Approximate values: calculated results with some random noise added.

What does approximate HSE give for the [0 1 0] migration barrier of Cr diffusing interstitially in orthorhombic YF3 (No. 62, net charge 0, unpaired electrons: 4)? 0.6 eV.
Estimated E_bind (neutral defects, positive if bound) for a pair made of Al at the Si position and B at the Si position in alpha-quartz SiO2 (No. 154) (remark: the host may rearrange around Al_Si–B_Si(0)) (approximate HSE): about 0.90 eV.
If approximate r2SCAN+rVV10 with HSE06 band edges is used for tetragonal CdZnTe2(001) [zincblende (100)] on cubic Ge(100), the resulting conduction band step from the substrate to the film is about -0.07 eV.
With the approximate r²SCAN functional, the minimum segregation energy for Ti alloyed with Ir (T = 550 K) works out to -0.7 eV.
Question: For a pair made of Nb at the Hf position and an O monovacancy in baddeleyite-type HfO2, what is the (0/-1) level's depth below the conduction band minimum in approximate HSE? Answer: 0.87 eV.
For the E(impurity in Si0.75Ge0.25) − E(impurity in Si) for a substitutional Te impurity (Ge or Si site) at the Si0.75Ge0.25-on-Si(001) interface (1.69×10¹⁴ cm⁻²) (remark: the alloy is an ordered stand-in), the approximate HSE value is -0.01 eV.
Approximate r2SCAN (VASP, relaxed) puts the segregation energy relative to the bulk for the B-on-Si defect in atomic layer 3 (site 3, next to 4 Si atoms) of the Si/amorphous Zr0.50Si0.50 junction, sample 1 at about -0.1 eV.
The short answer is that the approximate HSE06 (VASP, on a learned potential's structure, coarse mesh) segregation energy per defect for the S-doped Cu Σ17(530) grain boundary (tight substitutional site) is -1.1 eV.
For the (-2/-3) level relative to the valence band maximum for Ge vacancy in zinc-blende SiGe (F-43m, an ordered alloy) (remark: v_Ge(-2) can rearrange into a lower defect; v_Ge(-3) can rearrange into a lower defect), the approximate HSE value is about 0.82 eV.
Here the E_bind (neutral defects, positive if bound) for a pair made of C at the O position and F at the O position in sapphire (Al2O3) is given by approximate HSE as about 4.99 eV.
At the approximate HSE level, the E_bind (neutral defects, positive if bound) for N on Si's site next to Zn on Si's site in diamond cubic Si (Fd-3m) is 1.32 eV.
We report the approximate HSE E_bind (neutral defects, positive if bound) for a pair made of B at a substitutional site and Si at a substitutional site in Ge-I as about 0.85 eV.
Based on approximate dielectric-dependent hybrid with spin–orbit coupling, the valence band step from the second layer to the first layer for the junction between PbHfO3 and BaZrO3, (001) orientation, at the in-plane lattice constant of PbZrO3 is estimated at about 0.94 eV.
The approximate PBE0 prediction for the (0/-2) level relative to the valence band maximum of a pair made of Si at the Y position and H in an interstitial position in cubic Y2O3 (remark: Si_Y–H_i(-2) has rearranged away from the named sites) is about 5.56 eV.
